formula; space group; functional; result
Ba2FeAl2Si3O13; P21/m; ML-r²SCAN+U; hole effective mass mp* 8.7 m_e
rhombohedral RbMg2IO6; R-3, rhombohedral; ML-r2SCAN; hole effective mass mp* 6.9 m_e
Bi2Mn2S5; Pnma; ML-r²SCAN+rVV10, averaged at 300 K; average effective mass of holes 1.53 m_e
orthorhombic H2CdGe2O6; Fdd2, orthorhombic; ML-r2SCAN; hole effective mass mp* 7.4 m_e
monoclinic SO3; P2_1/c, monoclinic; ML-r²SCAN+rVV10; hole effective mass mp* 9.2 m_e
tetragonal Li2HgI4; I-42m, tetragonal; ML-r²SCAN+rVV10; hole effective mass mp* 1.42 m_e
RbCuIrO6; P312; ML-r2SCAN; hole effective mass mp* 7.1 m_e
monoclinic CeSr2F8; C2/m, monoclinic; ML-r²SCAN+U; hole effective mass mp* 7.4 m_e
tetragonal Li6CaTe4; P4_2/nmc, tetragonal; an ML model of a calculation of effective masses (r²SCAN on HSE06's structure, without spin-orbit coupling); average effective mass of holes 0.76 m_e
BaLaCuSe3; Cmcm; ML-r²SCAN+rVV10; hole effective mass mp* 1.26 m_e
LaAsS3; P21/m; ML-r2SCAN; hole effective mass mp* 0.75 m_e
tetragonal ZnBAlS4; I-4, tetragonal; ML-r2SCAN; hole effective mass mp* 1.33 m_e
trigonal Cs10Sr2Ag3Hg6Cl29; P-3m1, trigonal; ML-r²SCAN+rVV10; hole effective mass mp* 1.26 m_e
AgCuAl10S16; P-4m2; ML-r2SCAN; hole effective mass mp* 1.97 m_e
BaNi(SO3)2; Pnma; ML-r²SCAN+U; hole effective mass mp* 4.4 m_e
tetragonal Y2Ag15Bi3Se15; P-4m2, tetragonal; ML-r²SCAN+rVV10; hole effective mass mp* 0.74 m_e